PdNiP (Pnma)
functional: ML-DFT (r2SCAN)
imaginary relative permittivity (2nk) at 633 nm: 16.5

CaMgAu2 (R-3m)
functional: ML-DFT (r2SCAN)
imaginary relative permittivity (2nk) at 633 nm: 10.8

Ta2AuZn (P4/mmm)
functional: ML-DFT (r2SCAN)
imaginary relative permittivity (2nk) at 633 nm: 16.9

Y₂Pd₅Ga₄ intermetallic (Fmmm, orthorhombic)
functional: ML-DFT (r2SCAN)
imaginary relative permittivity (2nk) at 633 nm: 11.9